Values estimated by a neural network for possibly hypothetical materials

1. Sr2BeSe3 (space group Cc), interstitial Sr, in the growth that favours it most: ML-r²SCAN+rVV10 with HSE06 band edges (remark: further charges may be stable) defect formation energy E^f for a mid-gap Fermi level 3.34 eV
2. Cu2CdSnSeS3 (space group Cm), interstitial Fe: an ML model of the study of a defect (r²SCAN, against HSE06's band edges) (remark: further charges may be stable) formation energy of the defect with the Fermi level at mid-gap, under growth conditions that favour it 2.01 eV
3. Cu₂Ga₂Se₃S (space group C2), S vacancy defect, optimal growth conditions for forming the defect: ML-r²SCAN with HSE06 band edges (remark: further charges may be stable) defect formation energy E^f for a mid-gap Fermi level 1.67 eV
4. Ag2CdSiSe3S (space group Cm), interstitial H, in the growth that favours it most: ML-r²SCAN+rVV10 with HSE06 band edges (remark: further charges may be stable) defect formation energy E^f for a mid-gap Fermi level 1.47 eV
5. Ba₄SeS₃ (space group R3m), F-for-S substitution, optimal growth conditions for forming the defect: ML-r²SCAN+rVV10 with HSE06 band edges (remark: further charges may be stable) defect formation energy E^f for a mid-gap Fermi level -0.38 eV
6. BaTi₄O₉ (space group Pmmn), H interstitial defect: an ML model of the study of a defect (r²SCAN, against HSE06's band edges) (remark: further charges may be stable) formation energy of the defect with the Fermi level at mid-gap, under growth conditions that favour it -0.15 eV
7. BiIn₃Te₆ (space group P2₁/m), Fe-for-In substitution, optimal growth conditions for forming the defect: ML-r²SCAN+rVV10 with HSE06 band edges (remark: further charges may be stable) defect formation energy E^f for a mid-gap Fermi level 0.38 eV
8. YTaO₄ (space group I4₁/a), Y vacancy defect, optimal growth conditions for forming the defect: ML-r²SCAN with HSE06 band edges (remark: further charges may be stable) defect formation energy E^f for a mid-gap Fermi level 1.08 eV
9. Na5Nd4Si4O16F (space group I-4), interstitial H, in the growth that favours it most: ML-r²SCAN with HSE06 band edges (remark: further charges may be stable) defect formation energy E^f for a mid-gap Fermi level 1.07 eV
10. K₄(H₂P₂O₇)₂·H₂O (space group C2/c), F-for-O substitution, optimal growth conditions for forming the defect: ML-r²SCAN with HSE06 band edges (remark: further charges may be stable) defect formation energy E^f for a mid-gap Fermi level 1.05 eV
11. MnInTiSe₃ (space group P2₁/m), Se vacancy defect, optimal growth conditions for forming the defect: ML-r²SCAN with HSE06 band edges (remark: further charges may be stable) defect formation energy E^f for a mid-gap Fermi level 1.82 eV
12. Ba₃Ti₂O₇ (space group Fmm2), F-for-O substitution, optimal growth conditions for forming the defect: ML-r²SCAN with HSE06 band edges (remark: further charges may be stable) defect formation energy E^f for a mid-gap Fermi level -1.71 eV
13. wurtzite-derived Mg₂PN₃, H interstitial defect: an ML model of the study of a defect (r²SCAN, against HSE06's band edges) (remark: further charges may be stable) formation energy of the defect with the Fermi level at mid-gap, under growth conditions that favour it 2.16 eV
14. Ca3Si2O7 (space group P21/c), interstitial H: an ML model of the study of a defect (r²SCAN, against HSE06's band edges) (remark: further charges may be stable) formation energy of the defect with the Fermi level at mid-gap, under growth conditions that favour it 1.16 eV
15. Ag2Cr3TaS8 (space group P213), interstitial Cr, in the growth that favours it most: ML-r²SCAN with HSE06 band edges (remark: further charges may be stable) defect formation energy E^f for a mid-gap Fermi level 1.56 eV
16. BaHgSe₂ (space group Pmc2₁), O-for-Se substitution, optimal growth conditions for forming the defect: ML-r²SCAN+rVV10 with HSE06 band edges (remark: further charges may be stable) defect formation energy E^f for a mid-gap Fermi level 1.10 eV